Surrogate-model predictions

Compound	Theory	Remark	Work per unit area to separate the interface into two free surfaces [J/m2]
NdSb(100) [Fm-3m] grown on LaBr3(11-20) [P63/m]	ML-predicted r²SCAN+rVV10	this method failed a lab check: work of separation	0.39